# Surrogate-model predictions

TaMo7Re (C2/m) by ML-r²SCAN → volume per atom 15.7 A^3/atom